A fitted model's guesses for possibly hypothetical materials.

When the Ru-Cu-Al compound RuCuAl2 (P4/mmm) is calculated with ML-DFT (r2SCAN), the electron-phonon resistivity at 300 K is 7.8 μΩ·cm. We ran ML-DFT (r2SCAN) on TiGe3W2O14 (C2/c) and found that its electron band mass is 1.24 m0. We ran ML-r2SCAN+rVV10 with HSE06 band edges on calcium(111) deposited on ilmenite-structured zinc metatitanate (0001) and found that its Schottky barrier height for electrons is 0.66 eV. When GaCu2GdO2S2 (P4mm) is calculated with ML-DFT (r2SCAN) (remark: without LO-TO splitting), the ω_max(Γ) is 579 1/cm. When the calcium cadmium bismuth iodide Ca3Cd3Bi2I6 (Immm) is calculated with ML-r2SCAN+rVV10, the estimated energy band gap is 0.96 eV. When a barium vacancy (V_Ba) in barium silver antimonide BaAgSb (P6_3/mmc) is calculated with ML-r2SCAN+rVV10 with HSE06 band edges (remark: further charges may be stable), the ε(0/-1) − Ev is 0.00 eV. We ran ML-DFT (r2SCAN) on a neutral palladium vacancy (V_Pd) in Pd-Sc-Ir compound Pd3ScIr4 (P4/mmm) (Pd-rich chemical potentials) and found that its ΔEf is 1.31 eV. We ran ML-hybrid DFT (HSE06) on a polonium-on-magnesium antisite (Po_Mg) in MgNa2Po5O12 (P2/c) (remark: further charges may be stable) and found that its ε(+1/0) − Ev is 2.50 eV. We ran ML-r2SCAN+rVV10 on P21/m ZrTe3(001) on R-3m LiCoO2(10-14) (remark: this method failed a lab check) and found that its work of separation (WoS) is 0.49 J/m^2. We ran ML-r2SCAN+rVV10 with HSE06 band edges on P63/mmc BaAgP(0001) on F-43m BeS(110) and found that its ΔEv (BaAgP relative to BeS) is 3.81 eV. We ran ML-DFT (r2SCAN) on Zn2TiO4 (Pnma) and found that its shear modulus G is 26.3 GPa. When Zr2CuTi3 (Amm2) is calculated with ML-DFT (r2SCAN), the shear modulus G is 40.7 GPa. We ran ML-r2SCAN+rVV10 on Se51As34Ga15 glass (remark: a learned potential made the glass) and found that its E is 22.6 GPa. We ran ML-r2SCAN with HSE06's shift on Te56Ga18Se16Pt10 glass (remark: a learned potential made the glass; this method failed a lab check) and found that its estimated Tauc optical gap is 0.82 eV. We ran ML-DFT (r2SCAN) on the Ti-V-Ru compound TiV2Ru2 (I4/mmm) and found that its E_f is -0.46 eV per atom. We ran ML-HSE06 on a learned potential's paths on lutetium vacancy migration in LuTaO4 (lutetium tantalate) (C2/c) (ion charge: 3, path: the easiest) and found that its diffusion energy barrier is 3.12 eV. We ran ML-r2SCAN with hybrid band edges on an amorphous NbTaO5/gallium nitride stack (remark: a learned potential made the glass; this method failed a lab check) and found that its conduction band offset (NbTaO5 relative to GaN) is 0.89 eV. We ran ML-r2SCAN+rVV10 on BL PtTeSe (remark: this method failed a lab check) and found that its reversible work of separation per unit interface area is 0.387 J/m^2. When Pm-3m FeCo(110) on R-3c LaAlO3(01-12) is calculated with ML-r2SCAN+rVV10 (remark: this method failed a lab check), the work of separation (WoS) is 1.43 J/m^2. We ran ML-r2SCAN with HSE06 band edges on B on Si's site in Ca3Al3NbSi2O14 (P321) (in the growth that favours it most) (remark: further charges may be stable) and found that its formation energy (EF = Eg/2) is 0.63 eV. We ran ML-r2SCAN+rVV10 on PdBi2/single-layer platinum diselenide and found that its work of adhesion W_adh for rigid separation is 0.43 J/m^2. When AuAsO (Pca2_1) (for T = 300 K) is calculated with ML-r2SCAN+rVV10, the isotope-pure lattice thermal conductivity (LTC) is 7.9 W/m-K. When Ge2SiAs3 (C2/m) is calculated with ML-r2SCAN and r2SCAN+rVV10, the static εr is 12.1. We ran ML-HSE06 on a learned potential's paths on molybdenum vacancy migration in Mo2SiO5 (P-62m) (ion charge: 2, path: the easiest) and found that its diffusion energy barrier is 1.79 eV.